Properties predicted by machine learning for possibly hypothetical materials.

With ML-HSE06 + SOC, we obtain for ZnSe0.6875Te0.3125/In0.25Ga0.75As on InP(001) (remark: this method failed a lab check) a conduction band offset (second layer relative to the first layer) of -0.64 eV.

With ML-r2SCAN, we obtain for B-Hf glass (24 at.% Hf, balance B) (remark: a learned potential made the glass; the modulus is about 15% above a fully relaxed glass's) an elastic modulus of 245 GPa.

Calculations on Ta<sub>13.4</sub>Si<sub>11.7</sub>Y<sub>8.4</sub>O<sub>60.5</sub>N<sub>6</sub> glass with an ML model of a learned potential yield a mass per unit volume of 5.37 g/cm^3.

Calculations on KNaGa<sub>2</sub>H<sub>2</sub>N<sub>2</sub> in C2 with ML-r2SCAN yield a valence-band hole effective mass of 2.19 m0.

With ML-r2SCAN+rVV10, we obtain for Al-Se-As-Sb glass (21 at.% Se, 16 at.% As and 7 at.% Sb, balance Al) (remark: a learned potential made the glass) a ΔE<sub>form</sub> of -0.42 eV atom⁻¹.

With ML-HSE06, we obtain for RbNaLaBr5 in C2/c a predicted energy gap of 5.44 eV.

Calculations on a (0001) slab of GdHTe in P-6m2 (from the bulk band edges) with ML-HSE06 yield an ionization potential of 5.57 eV.

With ML-r2SCAN, we obtain for SrAu<sub>6</sub>Ge<sub>2</sub> in P4/mmm an E<sub>form</sub> of -0.27 eV atom⁻¹.

Calculations on Hf<sub>25.3</sub>Al<sub>15.5</sub>O<sub>29.6</sub>N<sub>29.6</sub> glass with ML-r2SCAN with HSE06's shift (remark: a learned potential made the glass; this method failed a lab check) yield a predicted Tauc-plot optical bandgap of 3.52 eV.

With ML-r2SCAN with HSE06 band edges, we obtain for a PtTe<sub>2</sub>/ZnO(000-1) stack (remark: this method failed a lab check) a barrier height Φ<sub>Bn</sub> of 1.54 eV.

Calculations on monolayer PdSe2 on CoSi2(110) with ML-r2SCAN+rVV10 with HSE06 band edges (remark: this method failed a lab check) yield a barrier height Φ<sub>Bn</sub> of 1.08 eV.

Calculations on the Ga<sub>0.4375</sub>In<sub>0.5625</sub>P/Ga<sub>0.375</sub>In<sub>0.625</sub>As heterojunction grown on In<sub>0.625</sub>Ga<sub>0.375</sub>As(001) with ML-HSE06 + SOC (remark: this method failed a lab check) yield a valence band offset (first layer relative to the second layer) of -0.24 eV.